Estimates, from a fitted model

compound | ML-estimated refractive index
Rb2Hg3I8: 2.17
Ge3B6C4O15F10: 1.48
LiPbF3: 1.78
KAg0.1Cu0.9Cl3: 1.71
CsGaTiSe4: 2.46
TeSiO4: 1.93
Cs6Dy2Sn3Br18Cl6: 1.76
hexagonal Y0.9La0.1Ta7O19 [#188]: 2.23